Rough figures, taken from calculations and perturbed at random

According to approximate HSE06, the first-neighbour pair formed by Sr at a site normally held by Hf and F occupying one O site in monoclinic HfO2 (space group P21/c) (remark: the host may rearrange around F_O–Sr_Hf(+2); a lower state of F_O–Sr_Hf(+2) may be missing; the host may rearrange around F_O–Sr_Hf(+1)) has a location of ε(+2/+1) above the valence band edge of -0.13 eV.